RuO2 (110) grown on SnWO4 (010) by ML-r²SCAN+rVV10 (remark: this method failed a lab check) → work of separation 0.97 J/m²
orthorhombic PtMgLiO4 (space group Imma, #74) by ML-hybrid DFT (HSE06) → estimated band gap 0.10 eV
Sn (100)–PbF2 (111) interface by ML-r²SCAN+rVV10 with HSE06 band edges → electron barrier 2.12 eV
hexagonal PbGe2GaAl3O11 (space group P63mc, #186), (10-10) slab by ML-DFT (r2SCAN) → ionization potential 6.53 eV